# Predictions of a model fitted to DFT for possibly hypothetical materials

Task: estimate the ML-r2SCAN+rVV10 with HSE06 band edges result for I-4 Ni3P(110) on P63mc AlN(11-20) (remark: this method failed a lab check).
Answer: n-type SBH 3.03 eV